ML-r2SCAN+rVV10 with HSE06 band edges predicts that a film of cubic BaTe(100) on palmierite-type Ba<sub>3</sub>V<sub>2</sub>O<sub>8</sub>(01-15) has a conduction band lineup (BaTe measured from Ba<sub>3</sub>V<sub>2</sub>O<sub>8</sub>) of 0.02 eV.
ML-r2SCAN+rVV10 with HSE06 band edges gives a film of orthorhombic Y<sub>3</sub>GaO<sub>6</sub>(110) on orthorhombic RuSb<sub>2</sub>(110) a conduction band lineup (Y<sub>3</sub>GaO<sub>6</sub> measured from RuSb<sub>2</sub>) of 2.48 eV.
ML-r2SCAN+rVV10 with HSE06 band edges gives a film of tetragonal CaHI(001) on rhombohedral ScAlCO(01-12) a conduction band lineup (CaHI measured from ScAlCO) of -0.45 eV.
ML-r2SCAN+rVV10 with HSE06 band edges predicts that a film of cubic ZnS(100) on pyrochlore La<sub>2</sub>Zr<sub>2</sub>O<sub>7</sub>(110) has a conduction band lineup (ZnS measured from La<sub>2</sub>Zr<sub>2</sub>O<sub>7</sub>) of -0.34 eV.
ML-r2SCAN+rVV10 with HSE06 band edges predicts that a film of cubic K<sub>2</sub>O(111) on rhombohedral YOF(0001) has a conduction band lineup (K<sub>2</sub>O measured from YOF) of 1.29 eV.
ML-r2SCAN+rVV10 with HSE06 band edges predicts that 4H SiC(11-20) on Cmcm Ta3N5(001) has a conduction band lineup (SiC measured from Ta<sub>3</sub>N<sub>5</sub>) of 1.86 eV.
ML-r2SCAN+rVV10 with HSE06 band edges predicts that a film of cubic LiBr(100) on cubic BN(110), lattice match 2 has a conduction band lineup (LiBr measured from BN) of 1.16 eV.
ML-r2SCAN+rVV10 with HSE06 band edges predicts that Pm-3m TlCl(110) on Pm-3m KHgF3(110) has a conduction band lineup (TlCl measured from KHgF<sub>3</sub>) of 0.74 eV.